Surrogate-model predictions

[ML-estimated HSE06 hybrid DFT] beta-gallium sesquioxide, V_O-Mo_Ga complex: E_b (Fermi level at the host's own trapped hole's level, energy released on pairing) = -1.85 eV
[ML-estimated HSE06 hybrid DFT] α-quartz germanium(IV) oxide (P3121, #152), interstitial vanadium diffusion, 5+ charge state: migration barrier = 1.1 eV
[ML-HSE06 hybrid DFT] zinc blende gallium monoarsenide, Ti_Ga-Hf_Ga complex: E_b (neutral defects, energy released on pairing) = 0.06 eV
[ML-HSE06 hybrid DFT] 2H-tungsten(IV) selenide (P63/mmc, #194), C_i-N_Se complex: E_b (neutral defects, energy released on pairing) = 2.51 eV
[surrogate HSE06 hybrid DFT] alpha-aluminum(III) oxide, Mn_Al-Hf_Al complex: E_b (neutral defects, energy released on pairing) = 4.21 eV
[surrogate HSE06 hybrid DFT] 2H-tungsten(IV) sulfide (P63/mmc, #194), K_i-Se_S complex: E_b (neutral defects, energy released on pairing) = -0.05 eV
[ML-HSE06 hybrid DFT] elemental silicon-I, substitutional vanadium paired with substitutional Pt: E_b (neutral defects, energy released on pairing) = 1.06 eV
[surrogate HSE06 hybrid DFT] 4H-SiC (P63mc), vacancy of C next to interstitial F: E_b (V_C[+2] + F_i[−1] → (V_C–F_i)[+1], energy released on pairing) = 2.82 eV
[ML-HSE06 hybrid DFT] monoclinic hafnium(IV) oxide (P21/c, #14), Ta_Hf-Li_Hf complex (remark: shallow levels aren't counted): (+2/+1) thermodynamic transition level below the conduction band edge = 5.23 eV
[ML-r2SCAN meta-GGA] α-quartz silicon(IV) oxide (P3221, #154), interstitial Ga (Ga_i) diffusion, 1+ charge state: migration barrier = 0.29 eV
[estimated HSE06 hybrid DFT] zincite (zinc monoxide), Fe_i-Ta_Zn complex: E_b (Fermi level at the conduction band minimum, energy released on pairing) = 0.2 eV
[ML-estimated HSE06 hybrid DFT] zinc blende ZnSe (F-43m, #216), Te_Se-In_Zn complex: E_b (Fermi level at the conduction band minimum, energy released on pairing) = 0.08 eV